Estimates, from a fitted model

compound | ML-estimated Debye temperature [K]
aluminum iron oxide (Al₃Fe₅O₁₂), 680
erbium iron silicide (Er₂FeSi₈), 480
Yb0.9Tb0.1GeHg (P63mc), 180
Ni0.06Mo0.94, 420
La₃(C₃Ru₄)₂, 370
beryllium germanide (Be₁₃Ge), 1000
platinum calcium fluoride (PtCaF), 290
B₄Ge, 890